Estimated by a model fitted to DFT

ML-predicted r2SCAN+rVV10 run on cementite-type Cr₃C (010) grown on orthorhombic YAlO₃ (110) (remark: this method failed a lab check: work of separation) finished: work of separation W_sep = 2.5 J/m^2
ML-predicted r2SCAN+rVV10 run on tetragonal VNi₃ (001) grown on cubic K₂PdCl₆ (111) (remark: this method failed a lab check: work of separation) finished: work of separation W_sep = 1.94 J/m^2